Estimates, from a fitted model

For each compound: ML-estimated coefficient of linear thermal expansion [10⁻⁶/K]; ML-estimated average volume per atom [Å³/atom]; ML-estimated formation enthalpy [eV per atom]; ML-estimated heat conductivity [W/(cm K)]
SrF1.2Cl0.8 is 23.3 19.1 -3.74 0.0268
Zr2Pt is 11.1 20 -0.83 0.093
Nd4Mg6Sb3S3N11 is 9.4 15.3 -1.07 0.0342
PrCrCu3 is 13.0 16.6 -0.05 0.118
RbTiVO5 is 10.7 14.8 -2.77 0.0202
Ni0.85Fe0.15Cr2O4 is 7.8 10.2 -2.09 0.068
CsMgRhF6 is 17.9 15.2 -2.80 0.0157
Si0.85Sb0.85Sn is 9.8 27 0.01 0.177
Sr3Hf3Fe2O12 is 7.4 12.8 -3.19 0.0350
Sn6Te10Pb (P3221) is 17.8 33 -0.27 0.0059
BaGa2SiSe6 (R3, No. 146) is 11.2 26 -1.09 0.0065
Nd2Gd4O9 is 10.1 15.4 -3.76 0.0233
Cu2GeSe4 is 12.2 22 -0.27 0.0277
CsYbAs2S7 is 16.4 26 -0.83 0.0099
Mg0.5Ga1.5O3 is 7.1 10.6 -2.47 0.092
TaCu3O4 is 7.1 12.3 -1.58 0.0195
AuCuSb2 is 14.3 22 -0.05 0.197
SrSb2O4 is 14.0 18.3 -2.05 0.0192
Be0.9Zn0.1 is 11.5 8.8 -0.04 0.82
Sr2BaO3 is 14.4 18.4 -2.99 0.0273
KAlPbO4 is 14.0 16.8 -2.05 0.0238
Dy2Zr2O7 is 8.7 13.1 -3.83 0.0194
Si0.11Ge0.89 is 6.2 22 -0.04 0.131
TbTl3I3Br3 is 28.2 37 -1.21 0.00281